Predictions of a model fitted to DFT for known or invented materials:

According to ML-r²SCAN+rVV10, P63mc GaN(11-20) on P63/mmc PtSn(10-10) (remark: this method failed a lab check) has an interface separation energy of 1.37 J m⁻². According to ML-HSE06, Li2S3 (P1) has a high-frequency relative permittivity of 4.57. According to ML-r2SCAN, the (001) surface of BaWB3 (Cmcm) has a work function φ of 2.37 eV. At the ML-r²SCAN+D3 level, a-Se$_{0.36}$Sb$_{0.31}$Ga$_{0.19}$Si$_{0.14}$ (remark: a learned potential made the glass) shows an estimated gap without tail states of 1.36 eV. According to ML-HSE06 with spin–orbit coupling, AlAs0.6875P0.3125/In0.375Al0.625As on GaAs(110) (remark: this method failed a lab check) has a CBO (In$_{0.375}$Al$_{0.625}$As − AlAs$_{0.6875}$P$_{0.3125}$) of 0.09 eV. According to ML-r²SCAN, quasi-harmonic to first order, Ca$_2$Ir$_2$O$_7$ (Imma, #74) has a r2SCAN-calculated average linear thermal expansivity at T = 300 K of 7.8 ×10⁻⁶ K⁻¹. At the ML-r²SCAN+rVV10 with HSE06 band edges level, Cu on V's site in Cu3VTe4 (P-43m) (remark: further charges may be stable) shows a transition level ε(0/+) measured from the VBM of 0.19 eV. At the ML-r2SCAN level, Ba$_2$Nb$_3$V$_5$(0001) (P6$_3$/mmc, #194) shows an E$_{ads}$ of OH (r2SCAN) of -1.87 eV. At the ML-RPBE level, Ti$_5$Co$_2$Sb(110) (I4/mcm, #140) shows a N adsorption energy (RPBE) of -2.49 eV. According to ML-r2SCAN, an isolated Ga impurity in bcc vanadium has an enthalpy of solution from the pure element of -0.95 eV. At the ML-r²SCAN+rVV10 level, Y$_8$Ta$_5$Ga$_2$Se$_8$ (I-4m2, #119) shows an incompressibility of 100 GPa. At the ML-r²SCAN+rVV10 level, K2NaAlH2F4 (I4/mmm) shows an estimated VBM–CBM gap of 6.21 eV.